Estimates for ideal, clean interfaces

P-31m PbSb2O6(10-11) on Pbcn Rh2O3(001) was studied in ML-predicted r2SCAN+rVV10, where its work of separation equals 1.63 J/m².

Fd-3m Si(110) on a F-43m TaRuSb(110) substrate was studied in ML-predicted r2SCAN+rVV10, where its work of separation equals 2.82 J/m².

P4/mmm TaRu(110) on a P63/mmc Re(0001) substrate was studied in ML-predicted r2SCAN+rVV10, where its work of separation equals 5.35 J/m².

Within ML-predicted r2SCAN+rVV10, Pnma SrCaGe(100) on a F-43m InAs(110) substrate is found to have a work of separation of 0.87 J/m².

Within ML-predicted r2SCAN+rVV10, C2/m NbAs2(20-1) on a R-3c AlF3(11-20) substrate (remark: this method failed a lab check: work of separation) is found to have a work of separation of 0.37 J/m².

P4/mbm YB4(001) on a P4/nmm ZrS(001) substrate was studied in ML-predicted r2SCAN+rVV10, where its work of separation equals 1.49 J/m².

Within ML-predicted r2SCAN+rVV10, R-3m CaCN2(01-12) on a P42/mnm TiO2(110) substrate is found to have a work of separation of 0.74 J/m².

Within ML-predicted r2SCAN+rVV10, the Mg(0001)/Ni2B(101) interface (remark: this method has passed no lab check, and failed one on pairs that react) is found to have a work of separation of 2.95 J/m².